Surrogate-model predictions

With ML-r2SCAN+rVV10, we obtain for Pm-3m LaPd3(111) deposited on F-43m CdS(110) (remark: this method failed a lab check: work of separation) an ideal work of separation of 1.39 J/m^2.

With ML-r2SCAN+rVV10, we obtain for P63/mmc Co(10-11) deposited on R-3c InF3(0001) (remark: this method failed a lab check: work of separation) an ideal work of separation of 0.92 J/m^2.